Task: estimate the ML-DD-RSH-CAM result for the point defect W_Ta in LuTaO4 in P2/c (remark: further charges may be stable).
Answer: (0/+1) charge transition level above the VBM 4.20 eV

Q: What does ML-r2SCAN+rVV10 give for silicon zirconium oxynitride glass (Si0.91Zr0.09O0.545N0.97) (remark: a learned potential made the glass)?
A: The mass density (ρ) is 3.13 g cm⁻³.

Task: estimate the ML-HSE06 result for silicon strontium oxynitride glass (Si0.55Sr0.45O1.127N0.282) (remark: a learned potential made the glass).
Answer: estimated electronic gap counting tail states 4.20 eV

Task: estimate the ML-r2SCAN+U result for NaCoAlO3 in P-1.
Answer: effective mass of a hole (m*_h) 7.3 m₀

Q: What does ML-r2SCAN with HSE06's shift give for amorphous Hf61Si29Bi10 oxide (remark: a learned potential made the glass; this method failed a lab check)?
A: The estimated optical band gap E_g from the Tauc plot is 4.87 eV.

Q: What does ML-r2SCAN give for Sc6CP2As3 in C2/m?
A: The shear modulus μ is 56 GPa.

Q: What does ML-DD-RSH-CAM give for Sn on In's site in In2Se2S in I41md (remark: further charges may be stable)?
A: The (0/+1) charge transition level above the VBM is 2.23 eV.

Q: What does ML-r2SCAN give for Pr2TeP18Pd2Ru6 in I-4m2?
A: The E_form is -0.72 eV/atom.

Q: What does ML-r2SCAN+rVV10 with HSE06 band edges give for W(110)/ZnO(10−10)?
A: The Φ_Bn is -0.18 eV.

Q: What does ML-r2SCAN+D3 give for S0.73Ge0.16Sb0.11 glass (remark: a learned potential made the glass)?
A: The formation energy E_f is -0.16 eV/atom.

Q: What does ML-r2SCAN with HSE06's shift give for hafnium silicon aluminum oxynitride glass (Hf0.54Si0.34Al0.12O0.322N1.079) (remark: a learned potential made the glass; this method failed a lab check)?
A: The estimated optical band gap E_g from the Tauc plot is 3.41 eV.

Task: estimate the ML-HSE06 + spin-orbit coupling result for In0.1875Al0.125Ga0.6875As0.75P0.25/AlAs0.75P0.25 on GaAs(001) (remark: this method failed a lab check).
Answer: valence-band edge of the first layer above that of the second layer 0.53 eV